Neural-network predictions for real and hypothetical materials (not calculations).

Calculations on Y2Co3Bi [P-62m, No. 189] with ML-DFT (r2SCAN) yield a cohesive energy of 4.35 eV/atom.
With ML-DFT (r2SCAN), we obtain for AgHf2S4 [Fd-3m] a highest phonon frequency of 347 cm-1.
Calculations on P63mc CdS(10-10) with a Pnma BaCu2Se2(101) overlayer with ML-r²SCAN+rVV10 yield an interface dipole of -0.60 eV.
With ML-DFT (r2SCAN), we obtain for CaCo2Ni9 [R-3m, No. 166] a resistivity times mean free path along worst axis of 13.9 ×10⁻¹⁶ Ω m².